| Formula | Symmetry | Case | Theory | Conduction-band effective mass [mₑ] |
|---|---|---|---|---|
| AlLa₃As₄ | P-43m, #215 | - | ML-r2SCAN+rVV10, without spin-orbit coupling, over all directions | 0.39 |
| ZnMgFeF6 | P42nm | - | ML-r2SCAN+U | 0.52 |
| chalcopyrite MgGeSb₂ | - | - | ML-r2SCAN+rVV10 | 0.194 |
| PdCdCaSeO₅ | P-3, #147 | - | ML-r2SCAN | 1.67 |
| BaFe(CO3)2 | P-1 | - | ML-r2SCAN+U | 6.6 |
| CrNaSrSe₃ | P2₁/m, #11 | - | ML-r2SCAN | 1.52 |
| phosphorus pentaselenide (P₂Se₅) | P2₁/c, #14 | - | ML-r2SCAN+rVV10 | 1.45 |
| C₁₉H₁₃I₂N₃O₂ | C2/c, #15 | - | ML-r2SCAN+rVV10 | 6.3 |
| RbSeH·H₂O | Cmc2₁, #36 | - | ML-r2SCAN+rVV10 | 0.38 |
| Ga₃YBaO₇ | Cmm2, #35 | - | ML-r2SCAN | 0.40 |
| BiCa₂Ba₂AsS | P-1, #2 | - | ML-r2SCAN+rVV10 | 0.42 |
| Ce2CrCu2NiS6 | Cc | - | ML-r2SCAN | 7.2 |
| Y₆Ni₅O₁₄ | Cmc2₁, #36 | - | ML-r2SCAN | 5.1 |
| TlAgB2F8 | Cm | - | ML-r2SCAN+rVV10 | 1.01 |
| C₁₃H₁₁N₃O₂ | P-1, #2 | - | ML-r2SCAN+rVV10 | 6.9 |
| Ge₁₂H₉Br₂IN₂Zn | P-1, #2 | - | ML-r2SCAN+rVV10 | 0.73 |
| Au₃O₈Si₂ | P2₁/c, #14 | - | ML-r2SCAN | 4.8 |
| LiY(SeO4)2 | P-1 | - | ML-r2SCAN | 0.67 |
| Ag₆In₃CdZnAl₃Te₁₄ | P-1, #2 | - | ML-r2SCAN+rVV10 | 0.135 |
| ScZnAgCl₆ | R-3, #148 | - | ML-r2SCAN+rVV10 | 3.4 |
| KF·2H₂O | Pmc2₁, #26 | - | ML-r2SCAN+rVV10 | 0.55 |
| PbK₂Br₆ | R-3, #148 | - | ML-r2SCAN+rVV10 | 0.61 |
| Sr6SbP3 | I-42d | carriers: electrons | ML-HSE06 with spin-orbit coupling where it matters, over all directions | 0.39 |
| Zn4Se3S | Pmc21 | - | ML-r2SCAN+rVV10 | 0.154 |
| TiCs₂Se₃ | C2/m, #12 | - | ML-HSE06 with spin-orbit coupling where it matters | 2.9 |
| Zn₄TiHf₃N₈ | P-4, #81 | - | ML-r2SCAN | 0.81 |
| GaScLa₂O₆ | P2₁/c, #14 | - | ML-r2SCAN | 2.76 |
| CuO₅Se | P2₁2₁2₁, #19 | - | ML-r2SCAN | 7.2 |
| CdZnS2 | I-42d | - | ML-r2SCAN+rVV10 | 0.184 |
| Mg2HfO4 | P4122 | - | ML-r2SCAN+rVV10 | 0.56 |
| La2Te4SO14 | P-1 | - | ML-r2SCAN | 2.60 |
| Sr2MnTiO6 | P-1 | - | ML-r2SCAN+U | 0.53 |